rhombohedral CdAl4As3PSe (space group R3m, rhombohedral) by ML-r²SCAN and r²SCAN+rVV10 -> optical permittivity ε_opt 7.74
film of sodium telluride (110) [Fm-3m] on Nb5Te4(110) [I4/m] by ML-r²SCAN+rVV10 (remark: this method failed a lab check) -> ideal work of separation (W_sep) 0.53 J/m2
Sc2Pt/4H-SiC(000-1) by ML-r²SCAN with HSE06 band edges (remark: this method failed a lab check) -> electron Schottky barrier 1.23 eV
In2Be2GeO7 (space group P-421m), (100) surface, from the bulk band edges by ML-DFT-r2SCAN -> ionization energy 7.24 eV
a-Al0.6P0.4O1.16N0.5/gallium nitride interface by ML-r²SCAN with hybrid band edges (remark: a learned potential made the glass; this method failed a lab check) -> conduction band discontinuity (Al0.6P0.4O1.16N0.5 relative to GaN) 3.19 eV
Ge/Si0.8125Ge0.1875 on Ge(110) by ML-HSE06 + spin-orbit coupling (remark: this method failed a lab check) -> band offset VBM(Ge) − VBM(Si0.8125Ge0.1875) 0.47 eV
Ti12SnSb3 (space group Pmmm) by ML-DFT-r2SCAN -> shear modulus G 54 GPa
cubic Y4Mg3In (space group Im-3m, cubic) by ML-BEEF-vdW -> E_f -0.22 eV per atom
a-S-Te-Sn-In (15 at.% Te, 7 at.% Sn and 4 at.% In, balance S) by ML-r²SCAN+rVV10 (remark: a learned potential made the glass) -> E 16.1 GPa
monoclinic C14H10MnN6O4 (space group Cc, monoclinic) by ML-r²SCAN+U -> electron band mass 7.5 m0
interface between Sb3Mo and a-HfO2 by ML-DFT-r2SCAN (remark: a learned potential made the glass; this method failed a lab check) -> effective metal work function 4.63 eV
β-In0.5Ga1.5O3/β-AlIn0.25Ga0.75O3 on β-Al0.5In0.5GaO3(001) by an ML model of a dielectric-dependent hybrid + spin-orbit coupling (remark: this method failed a lab check) -> band offset VBM(β-In0.5Ga1.5O3) − VBM(β-AlIn0.25Ga0.75O3) 0.18 eV
Y3AgSi (space group Amm2) by ML-DFT-r2SCAN -> predicted energy gap 0.00 eV
orthorhombic CdH2 (space group Ibam, orthorhombic) by ML-HSE06+D3 -> E_f 0.21 eV per atom
monolayer GeSe on NiSi2(111) by ML-r²SCAN+rVV10 -> Wad (unrelaxed) 1.09 J/m2
InxAl1−xP (x = 0.375)–Si1−xGex (x = 0.5625) heterointerface (substrate: Ge(001)) by ML-HSE06 + spin-orbit coupling (remark: this method failed a lab check) -> band offset CBM(Si0.4375Ge0.5625) − CBM(In0.375Al0.625P) -0.17 eV
a-Ge26.5Hf7.7Si4.2O30.8N30.8 by ML-r²SCAN+rVV10 (remark: a learned potential made the glass) -> dens. 5.59 g/cm^3
orthorhombic CsAg2VSe4 (space group Ama2, orthorhombic) by ML-r²SCAN+rVV10 -> E_f -0.73 eV per atom
triclinic Ba3TiNbSb3O12 (space group P1, triclinic) by ML-r²SCANh (remark: without LO-TO splitting) -> highest Γ-point phonon frequency 878 1/cm
trigonal In3Ir2CuSi2 (space group P3m1, trigonal) by ML-DFT-r2SCAN -> compression modulus 135 GPa
monoclinic CsRu(SO4)2 (space group C2/m, monoclinic) by ML-DFT-r2SCAN -> valence-band hole effective mass 8.9 m0
β-(InxGa1−x)2O3 (x = 0.25)–β-AlxIn1−xGaO3 (x = 0.5) heterointerface (substrate: β-Al0.5Ga1.5O3(010)) by an ML model of a dielectric-dependent hybrid + spin-orbit coupling (remark: this method failed a lab check) -> band offset CBM(β-Al0.5In0.5GaO3) − CBM(β-In0.5Ga1.5O3) 0.39 eV
monoclinic Ca2CuO3 (space group C2/m, monoclinic) by ML-r²SCAN+U -> electron band mass 3.0 m0
rhombohedral La4Mn3CoAgO14 (space group R-3m, rhombohedral) by ML-DFT-r2SCAN -> E_f -2.64 eV per atom